Output of a DFT surrogate for materials that may not exist.

ML-r²SCAN gives Sc<sub>3</sub>RuGe<sub>2</sub>Al<sub>3</sub> (space group P-62m) a permittivity at 633 nm (ε1) of 9.7. ML-r²SCAN predicts that Tb<sub>3</sub>Sc<sub>13</sub>Re<sub>3</sub>Ni<sub>2</sub>B<sub>2</sub> (space group P-31c) has a reflectance (650 nm) of 51.9 %. ML-HSE predicts that NpOCl<sub>4</sub> (space group I4/m) has a volume of 28.7 Å³ per atom. ML-r²SCAN predicts that Sr<sub>2</sub>CuGe<sub>2</sub>Si (space group Fmmm) has a Debye temperature of 365 K. ML-r2SCAN+SOC gives Y<sub>2</sub>ScBiS<sub>6</sub> (space group R3m) a conduction spin splitting of 131.8 meV. ML-r²SCAN predicts that Zr<sub>2</sub>Ni<sub>9</sub>Mg (space group P4/mmm) has a log moment slope with log volume of 1.20. ML-HSE06+SOC gives the junction between gallium antimonide and Ga<sub>0.375</sub>Al<sub>0.625</sub>Sb grown on GaSb(110) a predicted first layer's gap of 0.58 eV. ML-r2SCAN+rVV10 and HSE06 gives TcH<sub>3</sub>Si<sub>2</sub>O<sub>2</sub>Br<sub>2</sub> (space group P-1) a strongest infrared line's intensity of 866 km/mol.